Estimates, from a fitted model

Columns: ML-estimated Young modulus [GPa]; ML-estimated volume per atom [Å³]; ML-estimated Hill shear modulus [gigapascals]; ML-estimated highest phonon frequency [wavenumbers]; ML-estimated room-temperature thermal conductivity [W/(m K)]
Zn4Ge3Cu4S12 90 19.19 34.0 391 2.68
Ta4N3 430 11.87 171 616 23.2
Er2Zr2O7 (Fd-3m) 230 12.96 92 785 1.88
Mn8Si5 220 12.32 85 446 8.9
Pd2MnAl 110 14.63 42.0 261 39.7
GaFe3Sb 130 14.78 49.7 298 7.2
Os6EuSi6 280 14.71 111 492 7.5
Nb2As 230 16.85 87 299 11.3
V0.36Ta0.64C 504 10.45 215 701 25.4
Al2.9285Ni2.0495Co0.0007Fe0.0213 230 13.56 93 377 73
Au0.66Fe0.34 120 15.60 41.2 195 33.0
PtC2O6 63 12.09 25.8 1557 9.8
DyCsF4 49 18.58 19.1 439 1.73
YTi 74 24.5 28.7 188 14.8
Sn5MnCe3 (P63/mcm) 80 26.2 33.2 202 1.82
Hf3SiC2 320 14.26 134 647 28.8
Hf0.1Zr0.9N0.935 (Fm-3m) 390 12.10 161 527 61
Ti0.54Zr0.22Co0.216Pr0.024C 370 10.53 152 762 13.7
V0.97Mn0.03 110 13.73 45.4 283 32.4
Ni2VScAs2 170 14.32 66 323 3.52
Zr0.96Nb0.04C0.97 400 13.19 168 507 30.0
Ti0.99In0.01 120 17.66 46.4 220 20.1
Ti0.2W0.8C 572 10.38 250 756 42.3
Er1.94Dy0.06CdGe2 130 21.8 52 231 13.0